Ti2SrSb [P1, no. 1] by ML-r2SCAN meta-GGA → mean sound speed 2.8 km s⁻¹
ordered Ba0.75Ca0.25Ag [P4/mmm, no. 123] by ML-r2SCAN meta-GGA → sound velocity v_T (shear mode) 1.5 km s⁻¹
Ni6Sc2O9 [R-3] by ML-HSE06 hybrid DFT → ferromagnetic stabilization energy relative to the lowest competing magnetic order -57 meV per magnetic atom
Ti2In2Ga [C2/m, no. 12] by ML-r2SCAN meta-GGA → largest principal plasma frequency 3.1 eV